Crystal  Symmetry  System  Theory  Remark  Result
Ti3WN6  Ia-3, No. 206  -  ML-DFT (r2SCAN)  -  r2SCAN electronic dielectric constant 15.8
Ag16Cu7Rh(PO4)8  P1  -  ML-hybrid DFT (HSE06)  -  predicted electronic band gap 1.27 eV
MnGa2F6  Pnma  -  ML-r²SCAN+rVV10  -  B_0 43.4 GPa
largely disordered MoIn/amorphous HfO2 interface  -  -  ML-DFT (r2SCAN)  a learned potential made the glass; this method failed a lab check  WF_eff 4.02 eV
MgErInO4  P2/c  -  ML-r²SCAN+rVV10  4f levels left out  predicted electronic band gap 3.45 eV
1L MoS2/Ru(0001)  -  -  ML-r²SCAN+rVV10  -  ideal work of separation (unrelaxed) 1.71 J/m²
1L Sb2Te3/Rh(111)  -  -  ML-r²SCAN+rVV10  -  ideal work of separation (unrelaxed) 2.00 J/m²
Sn(100) on ZrO2(001) (baddeleyite structure)  -  -  ML-r²SCAN+rVV10 with HSE06 band edges  -  n-type Schottky barrier 1.15 eV
AsTe5  P-3m1  -  ML-hybrid DFT (HSE06)  -  predicted electronic band gap 0.00 eV
CsRb2MnO4(112) surface  I-42m, No. 121  from the bulk band edges  ML-DFT (r2SCAN)  -  IP 3.19 eV
Zr2Co in contact with 4H-SiC(000-1)  -  -  ML-r²SCAN with HSE06 band edges  this method failed a lab check  n-type Schottky barrier 1.60 eV
Hg2NbO3N  Cmc21, No. 36  -  ML-DFT (r2SCAN)  -  B_0 74 GPa
K0.5Ag0.5Ta0.5Nb0.5O3/BaTiO3 heterojunction (substrate: KNbO3(001))  -  -  an ML model of a dielectric-dependent hybrid + spin-orbit coupling  this method failed a lab check  conduction band offset (BaTiO3 relative to K0.5Ag0.5Ta0.5Nb0.5O3) 0.11 eV
Y4CrN3(20-21) surface  P63/mmc, No. 194  -  ML-r²SCAN+rVV10  -  WF 2.88 eV
NbPd2Te2 in bilayer form  -  -  ML-r²SCAN+rVV10  this method failed a lab check  work of separation 0.387 J/m²
cubic KCl(100)/chalcopyrite CuBS2(101) junction  -  -  ML-r²SCAN+rVV10 with HSE06 band edges  -  valence band offset (KCl relative to CuBS2) -2.80 eV